Machine-learning estimates, not calculations

With surrogate r2SCAN+rVV10, we obtain for tetragonal BaSe3(100) with a rhombohedral Al2O3(0001) overlayer a work of separation of 0.82 J/m².
With surrogate r2SCAN+rVV10, we obtain for cubic RbAu(100) with a monoclinic Ba2ZnO3(001) overlayer a work of separation of 0.71 J/m².